A fitted model's guesses for real and hypothetical materials

* Ru$_5$Ga$_4$Ge (P4/mmm, no. 123): ML-r2SCAN lowest plasmon energy 16 eV